According to an ML model of the study of adsorption in HSE06+D4 (starting from r2SCAN's structures), the (001) surface of AgSb2Te3Cl [P21/m] has an adsorption energy of hydrogen from HSE06 with the D4 dispersion correction of 0.69 eV. According to an ML model of the study of adsorption in HSE06 (starting from r2SCAN's structures), the (210) facet of Al₅IrTc [P4/mmm, #123] has an adsorption energy E_ads of S at the HSE06 level of -2.08 eV. At the ML-RPBE level, the (110) facet of BeSe [F4̄3m, #216] shows a ΔE_H (RPBE) of 1.73 eV. At the ML-r²SCAN level, the (010) facet of BiCo₇O₁₂ [Cc, #9] shows a nitrogen adsorption energy calculated with the r²SCAN functional of 1.30 eV. According to ML-r²SCAN, the (110) facet of AuRhTa₂ [P4mm, #99] has an OH adsorption energy using the regularized-restored SCAN (r²SCAN) functional of -1.84 eV. At the ML-RPBE level, the (102̄) facet of Cs₂OS [P2₁/c, #14] shows a ΔE_H (RPBE) of 0.18 eV. At the ML-RPBE level, the (011) surface of HfPtGa [Pnma] shows a ΔE_ads(CO) at the RPBE level of -1.35 eV. According to ML-r²SCAN, the (011) facet of Ni₃O₆Y₂ [Pnnm, #58] has a hydrogen adsorption energy calculated with the r²SCAN functional of -0.33 eV. According to ML-RPBE, the (103) facet of O₄ScV₂ [I4/mmm, #139] has a ΔE_H (RPBE) of -0.40 eV. According to ML-r²SCAN, the (100) facet of AlBaSbTe₄ [P4/nbm, #125] has a hydrogen adsorption energy calculated with the r²SCAN functional of 1.02 eV. According to ML-BEEF-vdW, on RPBE's structures, the (001) facet of ordered Ti₀.₄Hf₀.₆O₂ [Cmm2, #35] has a BEEF-vdW adsorption energy of CO of -0.36 eV. At the ML-RPBE level, the (110) facet of As₂MgSi [I4̄2d, #122] shows a ΔE_C (RPBE) of 3.67 eV. At the ML-RPBE level, the (010) surface of Sr2Zn5Sn3 [Cmmm] shows a ΔE_O (RPBE) of -0.43 eV. According to ML-RPBE, the (211) facet of ScTa₆TlZn₂Zr₂ [Pmma, #51] has a ΔE_H (RPBE) of -0.97 eV. At the ML model of the study of adsorption in HSE06 (starting from r2SCAN's structures) level, the (100) surface of LiCrP2O7 [P21] shows an E_ads of CO (HSE06) of -0.74 eV. At the ML-RPBE level, the (001) surface of At2CoIrSe2 [P212121] shows a ΔE_H (RPBE) of 0.07 eV. At the ML model of the study of adsorption in HSE06+D4 (starting from r2SCAN's structures) level, the (010) surface of La2Se3 [Fddd] shows an adsorption energy of sulfur from HSE06 with the D4 dispersion correction of -0.30 eV. According to an ML model of the study of adsorption in HSE06 (starting from r2SCAN's structures), the (100) facet of Be₆CoNi [Fm3̄m, #225] has an adsorption energy E_ads of H at the HSE06 level of -0.88 eV. According to ML-RPBE, the (011) facet of Au₆CaCu₆ [Immm, #71] has a ΔE_O (RPBE) of 0.74 eV. According to ML-RPBE, the (103) facet of B₂Fe₅La [Immm, #71] has a ΔE_N (RPBE) of -1.20 eV. At the ML-r²SCAN level, the (10-11) surface of Er3Te7B2 [P63/mmc] shows an oxygen adsorption energy calculated with the r²SCAN functional of -0.77 eV. According to ML-BEEF-vdW, on RPBE's structures, the (102) facet of AuEu [Pnma, #62] has a BEEF-vdW oxygen adsorption energy E_ads of -1.79 eV. According to an ML model of the study of adsorption in HSE06+D4 (starting from r2SCAN's structures), the (001) facet of As₅CoFe₄Li₅ [P4/n, #85] has an energy of adsorption of CO from the D4-corrected HSE06 hybrid functional of -0.57 eV. At the ML-r²SCAN level, the (112) facet of Co₂ZnZr₂ [Immm, #71] shows a sulfur adsorption energy calculated with the r²SCAN functional of -2.95 eV.